ML estimates

With ML-r2SCAN with HSE06 band edges, we obtain for LuSi on AlN(0001) (remark: this method failed a lab check) a Schottky barrier height for electrons of 2.17 eV.
With ML-r2SCAN+rVV10, we obtain for Y2O2I (space group P-3m1) a bulk modulus of 83 GPa.
With ML-HSE06 on a learned potential's paths, we obtain for diffusion of interstitial O in Lu2TiRuO7 (space group Cm) (path: the easiest) a migration energy ΔEm of 0.96 eV.
Calculations on ZnS(110) with a VRh3 overlayer with ML-r2SCAN with HSE06 band edges (remark: this method failed a lab check) yield a Schottky barrier height for electrons of 1.31 eV.
Calculations on BaSrMg2Ge2 (space group P4mm) with ML-r2SCAN meta-GGA yield an intraband plasma frequency of 0.83 eV.
Calculations on the (001) face of Ta3B2Ru2W (space group Pm) with ML-r2SCAN meta-GGA yield a surface formation energy of 3.22 J/m^2.
Calculations on a neutral v_Pt center in Mg2ScPt3 (space group P6/mmm) (Pt-rich chemical potentials) with ML-r2SCAN meta-GGA yield a defect formation energy of 2.17 eV.
With ML-r2SCAN+rVV10, we obtain for the (100) face of K5InTe4 (space group P21/c) a surface formation energy of 0.24 J/m^2.